Properties of Y₃Sn₃Au₆.₉₄I₀.₀₆
ML-estimated lattice thermal conductivity: 2.30 W m⁻¹ K⁻¹
Pr0.0445La0.8455Ru4Sb12.02 (room temperature) — ML-estimated lattice thermal conductivity κ_L: 0.298 W/m·K
The ML-estimated lattice thermal conductivity of MgTiNi₁.₈₅Fe₀.₁₅Sb₂ is generally given as 1.05 W/(m K).